Rough figures, taken from calculations and perturbed at random

| Crystal | Symmetry | Case | Method | Complex binding energy for neutral pair from neutral constituents (energy cost of separating the pair) [eV] |
|---|---|---|---|---|
| beta-Ga<sub>2</sub>O<sub>3</sub> | C2/m | Al-Ca pair (Al<sub>Ga</sub>–Ca<sub>Ga</sub>) | approximate HSE06 | -0.28 |